Co(0001) in contact with Cu$_2$O(111) was studied in ML-r²SCAN+rVV10 with HSE06 band edges, where its n-type Schottky barrier height equals 0.94 eV.
MnSb$_2$Pb$_6$O$_{14}$(1$\bar{1}$0) surface (P$\bar{1}$) was studied in ML-r2SCAN, where its valence band maximum below the vacuum level equals 4.75 eV.
F-43m YNiBi(110) on Fm-3m CaS(100) was studied in ML-r²SCAN+rVV10 with HSE06 band edges, where its valence band offset ΔE$_v$ (positive if lower in the substrate) equals 2.75 eV.
Within ML-r2SCAN, CoNi$_5$Si$_4$ (P4/mmm) is found to have an incompressibility of 214 GPa.
Within ML-r2SCAN, Y$_4$Cu$_2$Ag$_5$ (P2/m) is found to have a heat of formation of -0.22 eV/atom.
double perovskite Ba$_2$ZnWO$_6$ was studied in ML-r²SCAN+rVV10, where its incompressibility equals 151 GPa.
a film of NiB on 6H-SiC(000$\bar{1}$) was studied in ML-r²SCAN with HSE06 band edges (remark: this method failed a lab check), where its n-type Schottky barrier height equals 1.02 eV.
Ca$_2$NiRh (R$\bar{3}$) was studied in ML-r²SCAN+rVV10, where its estimated E$_{gap}$ equals 0.00 eV.
Within ML-r2SCAN, BaAl$_2$O(BO$_3$)$_2$(10$\bar{1}$4) surface (R32) (from the bulk band edges) is found to have a valence band maximum below the vacuum level of 6.70 eV.
Within ML-PBEsol, Li2PtGa2 (P-3m1) is found to have an incompressibility of 71 GPa.
ZnAgPt3Au5 (P4/mmm) was studied in ML-r2SCAN, where its plasma energy equals 6.35 eV.
Hf$_2$Ti$_2$TeO$_{10}$ (P$\bar{1}$) was studied in ML-r2SCAN, where its G-modulus equals 67 GPa.